Rough figures, taken from calculations and perturbed at random

Crystal; Space group; Case; Method; Remark; Result
monoclinic hafnium oxide; -; Sn_{Hf}–N_{O} center; approximate DFT-HSE06; "the host may rearrange around N_O–Sn_Hf(+5); N_O(+5) may not be converged"; pair binding energy (> 0 is attractive) for N_{O}^+5 + Sn_{Hf}^0 -> (N_{O}–Sn_{Hf})^+5 -0.06 eV
monoclinic zirconia; -; H_{i}–N_{O} center; approximate DFT-HSE06; -; (+2/0) thermodynamic transition level above the valence band edge 1.61 eV
4H-silicon carbide; -; fluorine interstitial defect adjacent to vanadium at the silicon position; approximate DFT-HSE06; -; (-1/-2) thermodynamic transition level above the valence band edge 2.27 eV
beta-silicon nitride; -; Ti_{Si}–P_{Si} center; approximate DFT-HSE06; -; (0/-2) thermodynamic transition level above the valence band edge 4.63 eV
bixbyite scandium oxide; -; tantalum diffusing interstitially, +2 charge state, unpaired electrons: 3; approximate DFT-r2SCAN; "If the spin changes on the way, to 1 unpaired electrons, the barrier in r2SCAN could be as low as 2.02 eV; If the spin changes on the way, to 1 unpaired electrons, the barrier in HSE06 could be as low as 2.12 eV"; three-dimensional migration energy 1.83 eV
theta-alumina; C2/m, monoclinic; V_{O}–F_{O} center; approximate DFT-HSE06; -; pair binding energy (> 0 is attractive) for F_{O}^+1 + V_{O}^+2 -> (F_{O}–V_{O})^+3 -0.5 eV
beta-Ga2O3; C2/m; C on O's site next to Fe on Ga's site; approximate DFT-HSE06; -; pair binding energy (> 0 is attractive) for C_{O}^-1 + Fe_{Ga}^0 -> (C_{O}–Fe_{Ga})^-1 0.05 eV
indium phosphide; -; V_{In}–O_{P} center; approximate DFT-HSE06; "O_P–v_In(+4) can rearrange into a lower defect; the host may rearrange around O_P–v_In(+4); O_P–v_In(+2) can rearrange into a lower defect; O_P–v_In can rearrange into a lower defect; the host may rearrange around O_P–v_In(+2); at or just beyond a band edge in HSE06"; (+4/+2) thermodynamic transition level below the conduction band edge 1.36 eV
gallium nitride; -; N_{i}–Al_{Ga} center; approximate DFT-HSE06; -; acceptor ionization energy (0/-1) 2.48 eV
alpha-quartz silica; -; V_{Si}–C_{Si} center; approximate DFT-HSE06; "C_Si–v_Si(-3) may not be converged; C_Si–v_Si can rearrange into a lower defect; v_Si(-3) may not be converged"; pair binding energy (> 0 is attractive) for C_{Si}^0 + V_{Si}^-3 -> (C_{Si}–V_{Si})^-3 1 eV
carbon; Fd-3m, cubic; H_{i}–S_{C} center; approximate DFT-HSE06; -; pair binding energy (> 0 is attractive) for S_{C}^0 + H_{i}^0 -> (S_{C}–H_{i})^0 3.07 eV
zinc oxide; -; N_{O}–F_{O} center; approximate DFT-HSE06; -; pair binding energy (> 0 is attractive) for F_{O}^+1 + N_{O}^-1 -> (F_{O}–N_{O})^0 0.44 eV
bixbyite In2O3; Ia-3; C on O's site next to Zr on In's site; approximate DFT-HSE06; "the host may rearrange around C_O–Zr_In(+5); C_O–Zr_In(+5) may not be converged; the host may rearrange around C_O(+4)"; pair binding energy (> 0 is attractive) for C_{O}^+4 + Zr_{In}^+1 -> (C_{O}–Zr_{In})^+5 -1.3 eV
rutile germanium dioxide; -; zinc diffusing interstitially, +2 charge state; approximate DFT-HSE06; -; migration energy along [0 0 1] 0.66 eV
zinc selenide; -; Li_{Zn}–Al_{Zn} center; approximate DFT-HSE06; -; pair binding energy (> 0 is attractive) for EF at midgap 0.75 eV